Estimates from a network trained on simulations (not first-principles results):

At the ML-r²SCAN+rVV10 shifted to the HSE06 gap level, Sr2GeBr6 in #162 shows a long-wavelength Δn of 0.048.
According to ML-r²SCAN+rVV10 shifted to the HSE06 gap, Na2PdCl6 (sodium hexachloropalladate) in #148 has a long-wavelength Δn of 0.0214.
At the ML-r²SCAN shifted to the HSE06 gap level, TlGa3(BO3)4 in #155 shows a long-wavelength Δn of 0.109.
At the ML-r²SCAN+rVV10 shifted to the HSE06 gap level, Ba4LaMn2ZnO10 in #36 shows a long-wavelength Δn of 0.091.